Estimates, from a fitted model

For each compound: ML-estimated thermal conductivity [W/(m K)]; ML-estimated formation enthalpy [eV/atom]; ML-estimated Debye temperature θ_D [kelvin]
Dy2Bi2Rh3Se10 = 1.01 -0.9 208
Mg0.23Mn0.77O = 7.2 -2.3 582
CoAs2.82Sb0.1 = 10.2 -0.25 410
CsBe2As3O10 (space group C2/c) = 2.69 -2.0 384
SrTi3MnO9 = 2.30 -3.1 524
Ca0.97Mg0.03CO3 = 2.35 -2.5 502
Zr2NiS4 = 2.12 -1.6 343
MgP2Ge = 21.5 -0.41 400